{"formula": "tetragonal ordered Ta0.5Nb0.5Ir3", "sg": "P4/mmm", "xc": "ML-r²SCAN", "unscreened Drude plasma energy [eV]": 5.41}
{"formula": "Ti5Pt4Pd", "sg": "Cmmm", "xc": "ML-r²SCAN", "unscreened Drude plasma energy [eV]": 5.03}
{"formula": "monoclinic Ni2RuRh", "sg": "Cm", "xc": "ML-r²SCAN", "unscreened Drude plasma energy [eV]": 4.88}
{"formula": "hexagonal TiSe", "sg": "P63/mmc", "xc": "ML-r²SCAN", "unscreened Drude plasma energy [eV]": 2.38}
{"formula": "hexagonal SrNb3S6", "sg": "P63/mcm", "xc": "ML-r²SCAN", "unscreened Drude plasma energy [eV]": 2.04}
{"formula": "Ca2RhPtSn4", "sg": "Amm2", "xc": "ML-r²SCAN", "unscreened Drude plasma energy [eV]": 4.43}
{"formula": "orthorhombic Fe5Al3", "sg": "Pmc21", "xc": "ML-r²SCAN", "unscreened Drude plasma energy [eV]": 4.49}
{"formula": "orthorhombic Mg6Ga5Sn", "sg": "Cmmm", "xc": "ML-r²SCAN", "unscreened Drude plasma energy [eV]": 8.93}
{"formula": "tetragonal Zr10Sc5Si4Sn4Au2", "sg": "P4/nmm", "xc": "ML-r²SCAN", "unscreened Drude plasma energy [eV]": 2.20}
{"formula": "orthorhombic HfAsTe", "sg": "Pmmn", "xc": "ML-r²SCAN+rVV10", "unscreened Drude plasma energy [eV]": 3.77}
{"formula": "monoclinic HfPt2Ti4", "sg": "C2/m", "xc": "ML-r²SCAN", "unscreened Drude plasma energy [eV]": 3.12}
{"formula": "BaAg6Sn2", "sg": "F-43m", "xc": "ML-r²SCAN", "unscreened Drude plasma energy [eV]": 3.66}